Estimates, from a fitted model

# ML-estimated linear thermal expansion coefficient [10⁻⁶/K]
ClDy$_{3}$Hf$_{3}$O$_{14}$: 8.3
Al$_{2}$C$_{2}$Pr: 8.5
cubic K$_{0.75}$Rb$_{2.25}$YF$_{6}$ (space group #225): 25.9
KHoW2O8: 10.3
ScFe$_{0.5}$Al$_{2.5}$: 13.9
As$_{2}$GeIr$_{4}$: 9.3
rhombohedral Na$_{0.94}$Ti$_{0.2}$Ni$_{0.8}$O$_{2}$ (space group #166): 13.6
Mn$_{2}$O$_{7}$Os$_{2}$: 6.0
B$_{3}$DyO$_{6}$: 8.7
Al$_{6}$PSi$_{2}$: 10.2
Ni$_{2}$O: 12.7
AgS$_{2}$Tb: 12.5
Mg$_{2.97}$Y$_{0.03}$Sb$_{2}$: 22.3
TiB0.3N0.7 (space group Fm-3m): 8.5
Mn$_{0.97}$Fe$_{0.012}$Mg$_{0.008}$Ca$_{0.01}$SiO$_{3}$: 9.7
Cs0.06HK0.94: 33.1